crystal	space group	functional	elastic stiffness constant C$_{11}$ [GPa]
La$_{3}$GeN	No. 221	ML-r²SCAN+rVV10	157
InCaSb	No. 63	ML-r²SCAN+rVV10	84
BaIn6Ga2	P4/mmm	ML-r2SCAN	54
YCoMg3	Pnma	ML-r2SCAN	77
Rh$_{3}$CaSiGe	No. 187	ML-r2SCAN	252
Ta$_{2}$La$_{3}$Te	No. 164	ML-r²SCAN+rVV10	96
Sm2CuPdPt	P1	ML-r2SCAN	134
Rh$_{6}$Ho$_{2}$B	No. 225	ML-r2SCAN	299
Sr$_{4}$ZrLa$_{5}$	No. 123	ML-r2SCAN	37
Ir$_{6}$Ga$_{3}$Sc$_{2}$MgBa$_{9}$	No. 38	ML-r2SCAN	65
Ga$_{2}$GeO$_{4}$	No. 40	ML-r2SCAN	95
Zr4PAu	Pm	ML-r2SCAN	208
Ba$_{5}$Si$_{3}$Ge$_{2}$Rh$_{10}$	No. 63	ML-r2SCAN	152
Cd$_{2}$Ce$_{3}$As$_{6}$	No. 2	ML-r2SCAN	114
C$_{8}$H$_{8}$Br$_{2}$MgN$_{2}$In$_{2}$	No. 2	ML-r²SCAN+rVV10	28
Sn$_{3}$Mg$_{2}$Se$_{5}$S$_{3}$	No. 198	ML-r²SCAN+rVV10 and r²SCAN	77
Rh$_{8}$La$_{8}$Ca$_{3}$Sr	No. 12	ML-r2SCAN	67
AuRh$_{2}$Ce	No. 123	ML-r2SCAN	234
Al$_{5}$Pt$_{3}$V$_{2}$	No. 36	ML-r2SCAN	268
Ru$_{3}$NiP$_{8}$	No. 10	ML-r2SCAN	337
Ga$_{2}$Y$_{5}$Ge$_{2}$	No. 64	ML-r2SCAN	117
Y6Ga4IrPd3	P-62m	ML-r2SCAN	127
Ni2Cu3Al3	Pn-3m	ML-r2SCAN	199
MoPdCr	No. 63	ML-r2SCAN	277